Machine-learning estimates, not calculations

Crystal, Symmetry, System, Method, Result
4H-SiC, P63mc, F in place of one C atom paired with O in place of one C atom, estimated HSE06, binding energy (Fermi level at the conduction band's bottom) 1.72 eV
ferroelectric orthorhombic HfO2, -, N interstitial and the Se_O substitutional defect on neighbouring sites, ML-predicted HSE06, energy gain upon Se_O(+2) + N_i(+1) → Se_O–N_i(+3) 0.75 eV